Predictions of a model fitted to DFT (not first-principles results):

With ML-DFT-r2SCAN, we obtain for BiNb$_3$(PO$_4$)$_6$ in R3 an electronic permittivity of 3.4.
With ML-DFT-HSE06, we obtain for RbLuS$_2$ in R-3m an electronic permittivity of 4.4.